Learned estimates of DFT results for materials that may not exist.

lithium chloride monoammoniate (space group #36) by ML-HSE06 → clamped-ion dielectric permittivity ε(∞) 2.35
Ca5C2N6 (space group #15) by ML-r2SCAN → ε(0) 14.1
Ti6C5O (space group #12) by ML-r2SCAN → unscreened plasma frequency 4.55 eV
amorphous La0.61Hf0.26Ti0.13O1.695 by ML-r2SCAN (remark: a learned potential made the glass) → ε(0) 23.7
GdI3 (space group Cmcm) by ML-r²SCAN and r²SCAN+rVV10 → clamped-ion dielectric permittivity ε(∞) 5.02
Mo2GaN (space group P1) by ML-r2SCAN → estimated bandgap 0.00 eV
calcium oxalate (space group #53), point defect Cl_O by ML-r²SCAN with HSE06 band edges (remark: further charges may be stable) → transition level ε(1+/0) measured from the VBM 2.69 eV
two-layer ClTeSe slab by ML-r²SCAN+rVV10 (remark: this method failed a lab check) → separation work 0.283 J m⁻²
ScCuSrS3 (space group #63), interstitial copper diffusion, ion charge: 1, path: the easiest by ML-HSE06 on a learned potential's paths → migration energy ΔEm 0.43 eV
amorphous Co41Ir40P19 oxide by ML-r2SCAN (remark: a learned potential made the glass) → ε(0) 11.6
amorphous La0.6Al0.4O1.5/single-layer MoTe2 insulator-semiconductor interface by ML-r²SCAN with hybrid band edges (remark: a learned potential made the glass; this method failed a lab check) → electron tunneling barrier 2.87 eV
CdZnGe2P4 (space group #58) by ML-r²SCANh (remark: without LO-TO splitting) → highest phonon wavenumber at q = 0 (without LO–TO splitting) 409 cm^-1
RbK2Cl2F (space group #9) by ML-r2SCAN → E_f -2.45 eV atom⁻¹
Ti2TaGe6 (space group C222) by ML-r2SCAN → shear elastic modulus 112 GPa
amorphous Si64Al18Y18 oxynitride with 45% N by ML-r²SCAN with HSE06's shift (remark: a learned potential made the glass; this method failed a lab check) → estimated Tauc band gap 4.80 eV
Fm-3m HfB12(110) on P21/c La2Si2O7(011) by ML-r²SCAN+rVV10 with HSE06 band edges (remark: this method failed a lab check) → φBn 3.09 eV
KTaxNb1−xO3 (x = 0.25)–BaxCa1−xZrO3 (x = 0.5) heterointerface, pseudomorphic on GdScO3(001) by an ML model of a dielectric-dependent hybrid + spin-orbit coupling (remark: this method failed a lab check) → CBO (Ba0.5Ca0.5ZrO3 relative to KTa0.25Nb0.75O3) 2.17 eV
amorphous Ti0.65Al0.16Hf0.11La0.08O1.88 by ML-r2SCAN (remark: a learned potential made the glass) → ε(0) 24.4
Ga3AlP4 (space group #215) by ML-r2SCAN (remark: without LO-TO splitting) → highest phonon wavenumber at q = 0 (without LO–TO splitting) 432 cm^-1
amorphous Si0.76B0.14Sr0.1O1.83 by ML-r²SCAN+rVV10 (remark: a learned potential made the glass) → modulus of elasticity in tension 56 GPa
Ca2Gd2O5 (space group P-3) by ML-r2SCAN → electron effective mass m* 1.48 m0
orthorhombic calcium fluoride, point defect N_i by an ML model of the study of a defect (r²SCAN, against HSE06's band edges) (remark: further charges may be stable) → defect formation energy E_f (EF at midgap, most favorable chemical potentials) 6.38 eV
amorphous Al0.6N0.4O1.9 on monolayer WSe2 by ML-r²SCAN with hybrid band edges (remark: a learned potential made the glass; this method failed a lab check) → electron tunneling barrier 0.83 eV
Pa2FeBa3O9 (space group #164), (0001) facet by ML-r2SCAN → surface formation energy 0.86 J m⁻²